Under ambient conditions, La₂Mn₆Nb₅Fe₃O₂₆ has an ML-estimated direct gap of 2.29 eV.